Rough figures, taken from calculations and perturbed at random

Crystal & Symmetry & Case & Theory & Remark & Result \\
\hline
β-trisilicon tetranitride & - & H$_{i}$–Si$_{N}$ center & approximate HSE06 hybrid DFT & - & charge-state transition level (0/+2) referenced to the VBM 2.24 eV \\
ZrSiO$_4$ (zirconium orthosilicate) & I4$_1$/amd & Y$_{Zr}$ defect & approximate HSE06 hybrid DFT & - & charge-state transition level (0/+1) referenced to the VBM -0.07 eV \\
α-Al2O3 & R-3c & Al vacancy & approximate HSE06 hybrid DFT & v_Al(+3) can rearrange into a lower defect; the host may rearrange around v_Al(+3); v_Al(+2) can rearrange into a lower defect; the host may rearrange around v_Al(+2); v_Al can rearrange into a lower defect & charge-state transition level (+2/+3) referenced to the VBM 0.35 eV \\
4H-carborundum & P6$_3$mc & V$_{C}$–Ti$_{Si}$ center & approximate HSE06 hybrid DFT & - & charge-state transition level (+1/+2) referenced to the VBM 0.87 eV \\